Machine-learning estimates, not calculations

Compound; Theory; Remark; Work of separation [J/m²]
tetragonal FeNi(001)/trigonal NiTe2(0001) interface; estimated r2SCAN+rVV10; -; 1.94
B1 NdTe(100)/cubic Rb2SnCl6(100) interface; estimated r2SCAN+rVV10; this method failed a lab check: work of separation; 0.28
cubic LaZn(110)/α-Co2Si(100) interface; estimated r2SCAN+rVV10; -; 3.84
P63/mmc Nb2GaC(0001) on P-3m1 Co2AlSi2(0001); estimated r2SCAN+rVV10; -; 4.28
I41md NbAs(101) on R-3m Ti8C5(0001); estimated r2SCAN+rVV10; -; 4.05
orthorhombic SrSn(010)/γ-Ca2GeO4(100) interface; estimated r2SCAN+rVV10; this method failed a lab check: work of separation; 1.02
I-42d CuPN2(110) on Pmn21 AgCu2PS4(010); estimated r2SCAN+rVV10; -; 0.83
hexagonal MnAs(10-11)/cubic TmMg(110) interface; estimated r2SCAN+rVV10; -; 2.55
body-centered cubic W(110)/cubic BaMoO3(100) interface; estimated r2SCAN+rVV10; -; 2.97
P21/m HfTe3(001) on R32 Ni3Se2(10-11); estimated r2SCAN+rVV10; -; 0.56
fcc Cu(100)/hexagonal CuAlO2(10-10) interface; estimated r2SCAN+rVV10; this method failed a lab check: work of separation; 1.08
orthorhombic Ni3B(011)/orthorhombic Sr2Si(001) interface; estimated r2SCAN+rVV10; this method failed a lab check: work of separation; 2.61
Na(110) on MgAl2O4(001) (spinel structure); estimated r2SCAN+rVV10; this method failed a lab check: a work of adhesion's change between two substrates; 0.41
tetragonal PdHg(110)/cubic SrCl2(111) interface; estimated r2SCAN+rVV10; this method failed a lab check: work of separation; 0.34
cubic YZn(110)/body-centered cubic Mo(110) interface; estimated r2SCAN+rVV10; -; 3.43
R-3 SbI3(10-11) on Pnma MoO3(100); estimated r2SCAN+rVV10; -; 0.2
P63/mmc Ho(0001) on Fm-3m SrF2(111); estimated r2SCAN+rVV10; this method failed a lab check: work of separation; 0.73
P42/mnm TaO2(110) on P-3m1 Nd2O3(01-11); estimated r2SCAN+rVV10; this method failed a lab check: work of separation; 1.95
monoclinic HgCdO2(100)/monoclinic ScNbO4(11-1) interface; estimated r2SCAN+rVV10; -; 1.44
film of AgMg(110) on MoO3(100) (molybdite structure); estimated r2SCAN+rVV10; this method failed a lab check: a work of adhesion's change between two substrates; 2.13
film of Ir(111) on SiO2(110) (rutile structure); estimated r2SCAN+rVV10; this method failed a lab check: a work of adhesion's change between two substrates; 0.82
orthorhombic TiSi(110)/tetragonal CuAu(001) interface; estimated r2SCAN+rVV10; -; 3.42
face-centered cubic Al(110)/hexagonal CaIn2P2(10-10) interface; estimated r2SCAN+rVV10; this method failed a lab check: work of separation; 0.74
face-centered cubic Al(111)/hexagonal MnBi(10-10) interface; estimated r2SCAN+rVV10; -; 1.06